Values estimated by a neural network for real and hypothetical materials:

[ML-r2SCAN+rVV10 with HSE06 band edges] CuIn3P2Te2 (P-4m2), O_{Te} center (remark: further charges may be stable): acceptor ionization energy (0/-) = 0.91 eV
[ML-r2SCAN with HSE06 band edges] BaAgSeF (P4/nmm), K_{Ba} center (remark: further charges may be stable): acceptor ionization energy (0/-) = 0.06 eV
[ML-HSE] Sr3SiO (Pnma), Zn on Sr's site (remark: further charges may be stable): acceptor ionization energy (0/-) = 0.58 eV
[ML-r2SCAN with HSE06 band edges] CdZn4Se4S (Imm2), Li_{Zn} center (remark: further charges may be stable): acceptor ionization energy (0/-) = 0.10 eV
[ML-r2SCAN with HSE06 band edges] AgAlSe2 (I-42d), V_{Al} center (remark: further charges may be stable): acceptor ionization energy (0/-) = 0.86 eV
[ML-PBE0] Lu2O3 (Cmc21), Zr_{Lu} center (remark: further charges may be stable): acceptor ionization energy (0/-) = 5.66 eV
[ML-r2SCAN+rVV10 with HSE06 band edges] ZnBeTe2 (I-42d), Li on Zn's site (remark: further charges may be stable): acceptor ionization energy (0/-) = 0.06 eV
[ML-r2SCAN with HSE06 band edges] KMgF3 (P63/mmc), V_{K} center (remark: further charges may be stable): acceptor ionization energy (0/-) = 2.18 eV
[ML-r2SCAN+rVV10 with HSE06 band edges] AgPbP2S6 (P-1), Cl_{S} center (remark: further charges may be stable): acceptor ionization energy (0/-) = 1.24 eV
[ML-HSE] ZnPbF6 (R-3), F vacancy (remark: further charges may be stable): acceptor ionization energy (0/-) = 3.49 eV
[ML-r2SCAN with HSE06 band edges] Ge3WN6 (P1), Pm_{W} center (remark: further charges may be stable; 4f levels left out): acceptor ionization energy (0/-) = 1.18 eV
[ML-r2SCAN with HSE06 band edges] CaBi2Ta2O9 (Cmc21), Mn on Ta's site (remark: further charges may be stable): acceptor ionization energy (0/-) = 0.91 eV